Within ML-r2SCAN+rVV10 with HSE06 band edges, a Sc vacancy in CaAgScSe3 (P2_1/m, #11) (optimal growth conditions for forming the defect) (remark: further charges may be stable) is found to have a formation energy for E_F in the middle of the band gap of 0.72 eV.
Within ML-r2SCAN on a learned potential's paths, S vacancy (V_S) diffusion in Nb2S5 (C2/c, #15) (ion charge: -2, path: the easiest) is found to have a migration energy ΔE_m of 0.84 eV.